{"compound": "Ba2LuInSe5", "space_group": "Cmc21", "system": "Tb on In's site", "method": "ML-r2SCAN with HSE06 band edges", "remark": "further charges may be stable; 4f levels left out", "(0/-1) thermodynamic transition level above the valence band edge [eV]": 2.24}
{"compound": "barium lanthanum tin telluride (Ba2LaSnTe2)", "space_group": "P-3m1, #164", "method": "ML-r²SCAN", "heat of formation [eV atom⁻¹]": -1.57}
{"compound": "Mo4TcSiB2", "space_group": "I4/mcm, #140", "system": "(1 1 2) face", "method": "ML-PBEsol", "E_surf [J/m2]": 3.02}
{"compound": "KNaCa2Tl2F12", "space_group": "P2, #3", "method": "ML-r²SCAN", "estimated band gap Eg [eV]": 4.02}
{"compound": "double-layer ZrTeSe", "method": "ML-r2SCAN+rVV10", "remark": "this method failed a lab check", "work of adhesion (Wad) [J/m2]": 0.295}
{"compound": "lambda-LaBO3", "method": "ML-HSE06, on the structure from r2SCAN", "HSE06 electronic dielectric constant": 3.38}
{"compound": "MgIn2S4", "space_group": "Fd-3m", "system": "Mg and In on each other's sites, charge: 0", "method": "ML-r²SCAN", "energy required to interchange two atoms on nearby lattice sites [eV]": 0.57}
{"compound": "Mg2IrP", "space_group": "Ima2", "system": "(121) surface", "method": "ML-RPBE", "RPBE ΔE_ads(*S) [eV]": -1.79}
{"compound": "a-Y2O3–Al2O3–B2O3–SiO2 (37.2 mol% Y2O3, 25.7 mol% Al2O3, 14.2 mol% B2O3, 23 mol% SiO2)", "method": "ML-r2SCAN with HSE06's shift", "remark": "a learned potential made the glass; this method failed a lab check", "estimated Tauc gap [eV]": 6.09}
{"compound": "ML MoSSe (Se side down) supported on Cu3Au(111)", "method": "ML-r2SCAN+rVV10 with HSE06 band edges", "remark": "this method failed a lab check", "n-type Schottky barrier [eV]": 0.76}
{"compound": "Pb(001) on a TaN(110) (rock salt structure) substrate", "method": "ML-r2SCAN+rVV10", "remark": "this method failed a lab check", "separation work [J/m2]": 1.85}
{"compound": "TaCa2Ga2 intermetallic", "space_group": "P4/mbm, #127", "method": "ML-r²SCAN", "bulk modulus B [GPa]": 60}
{"compound": "Sc2ClP", "space_group": "R-3m", "method": "ML-r²SCAN", "bulk modulus B [GPa]": 73}
{"compound": "amorphous SiO2/HfO2 with a mixed-oxide dipole layer (75% Mo, 25% Li)", "method": "ML-r²SCAN", "remark": "a learned potential made the glass; this method failed a lab check; the HfO2 is largely crystalline", "threshold-voltage change (ΔVTH) [V]": -0.570}
{"compound": "a-Al2O3–SiO2–B2O3–CaO (40.9 mol% Al2O3, 36.4 mol% SiO2, 10.6 mol% B2O3, 12.1 mol% CaO)", "method": "ML-r²SCAN", "remark": "a learned potential made the glass", "εs": 6.67}
{"compound": "Li6(PO4)2·H2O", "space_group": "C2/c, #15", "method": "ML-r²SCAN", "remark": "without LO-TO splitting", "top zone-centre optical mode [cm-1]": 3474}
{"compound": "Sc2S3", "space_group": "Fddd", "system": "Ge on Sc's site, in the growth that favours it most", "method": "ML-r2SCAN+rVV10 with HSE06 band edges", "remark": "further charges may be stable", "energy of defect formation with the Fermi level at the gap centre [eV]": 0.66}
{"compound": "Ca3Ni2In3 intermetallic", "space_group": "C2/m, #12", "system": "(0 0 1) face", "method": "ML-r²SCAN", "electron work function [eV]": 3.31}
{"compound": "ZnS(110) covered by RuZn3", "method": "ML-r2SCAN with HSE06 band edges", "remark": "this method failed a lab check", "n-type Schottky barrier [eV]": 1.47}
{"compound": "Fe(110) on a SiC(11−20) (4H structure) substrate", "method": "ML-r2SCAN+rVV10", "remark": "this method failed a lab check", "separation work [J/m2]": 3.51}
{"compound": "bismuth tantalum oxide (Bi3TaO7)", "space_group": "C2221, #20", "system": "(0 1 0) face, from the bulk band edges", "method": "ML-HSE06", "VBM depth below vacuum [eV]": 5.39}
{"compound": "strontium tin oxide (Sr2SnO4)", "space_group": "Pbam, #55", "system": "vacancy-mediated Sr self-diffusion, ion charge: 2, path: the easiest", "method": "ML-r2SCAN on a learned potential's paths", "migration barrier Em [eV]": 0.69}
{"compound": "rhombohedral Sr2NI(10-11)/tetragonal SrHCl(001) interface", "method": "ML-r2SCAN+rVV10 with HSE06 band edges", "hole barrier from the film into the substrate [eV]": 2.74}
{"compound": "amorphous SiO2/HfO2 with a mixed-oxide dipole layer (75% Ho, 25% In)", "method": "ML-r²SCAN", "remark": "a learned potential made the glass; this method failed a lab check; the HfO2 is largely crystalline", "threshold-voltage change (ΔVTH) [V]": -0.281}